1. KB (space group No. 166): ML-r2SCAN meta-GGA electrical resistivity at 300 K 13 μΩ-cm